ML estimates (not first-principles results):

[ML-RPBE] Fe6Ge2B (Pnma, no. 62), (111) facet: DFT (RPBE) adsorption energy for O* = -0.6 eV
[ML-r2SCAN+rVV10] ZnCdSi2SbP3 (P-42c), (116) surface: VBM depth below vacuum = 5.2 eV
[ML-DFT (r2SCAN)] Sr4LaYAl10 (I4mm, no. 107): bulk modulus B = 48 GPa
[ML-r2SCAN+rVV10] Ag2CdPbSe2S2 (Fmm2, no. 42): estimated band-gap energy = 0.0 eV
[ML-DFT (r2SCAN)] Mn3ZnAg2Au16 (P312, no. 149): ωp = 5.7 eV
[ML-r2SCAN+U] Li2MnSc2O5 (C2/m, no. 12), (101) facet: VBM depth below vacuum = 3.7 eV
[an ML model of a dielectric-dependent hybrid + spin-orbit coupling] Ag0.5K0.5NbO3/SrSn0.75Zr0.25O3 heterostructure (substrate: Sr0.5Pb0.5Hf0.75Ge0.25O3(001)) (remark: this method failed a lab check): valence band offset of K0.5Ag0.5NbO3 with respect to SrZr0.25Sn0.75O3 = 1.0 eV
[ML-r2SCAN+rVV10] C (P63/mmc), dilute Rh solute: ΔH_sol (elemental solute reference) = 5.5 eV
[ML-r2SCAN+rVV10] monolayer SnSe2 on MoSi2(110): unrelaxed separation energy per unit area = 2.3 J/m²
[ML-DFT (r2SCAN)] Al3Ge2Te6Rh7 (Imm2, no. 44), neutral point defect V_Ge, Ge-rich conditions: ΔEf = 2.0 eV
[ML-r2SCAN+U] BaCo2(AsO4)2 (R-3, no. 148) (remark: without LO-TO splitting): top zone-centre optical mode = 892 cm^-1
[ML-DFT (r2SCAN)] Ca3In2(SeO3)6 (R-3c, no. 167), temp. 300 K: monoisotopic lattice thermal conductivity = 1.9 W/(m K)
[an ML model of the study of adsorption in HSE06+D4 (starting from r2SCAN's structures)] PtO2 (Pnnm), (100) surface: CH3 adsorption energy (HSE06+D4) = -0.7 eV
[ML-DFT (r2SCAN)] Ni3Cr on amorphous ZrO2 (remark: a learned potential made the glass): unrelaxed interfacial separation energy per unit area = 2.2 J/m²
[ML-r2SCAN with HSE06 band edges] Ti3Au/α-Ga2O3 (0001) (remark: this method failed a lab check): Ec − EF at the interface = -0.1 eV
[ML-hybrid DFT (HSE06)] K3Ag3As2 (R-3m, no. 166), point defect O_As (remark: further charges may be stable): trap level Et − Ev (1+/0) = 1.2 eV